Estimates for ideal, clean interfaces

compound	theory	remark	W_sep [J m-2]
Fm-3m Th(111) on C2/c ZnSiO3(100)	ML-estimated r²SCAN+rVV10	this method failed a lab check: work of separation	2.4
hexagonal NbB2 (0001) deposited on trigonal SrZn2P2 (10-11)	ML-estimated r²SCAN+rVV10	this method failed a lab check: work of separation	2.1
Cmcm SrSn(010) on Immm RbO(011)	ML-estimated r²SCAN+rVV10	this method failed a lab check: work of separation	0.3
V(110) on ZnAl2O4(001) (spinel structure)	ML-estimated r²SCAN+rVV10	this method failed a lab check: a work of adhesion's change between two substrates	1.8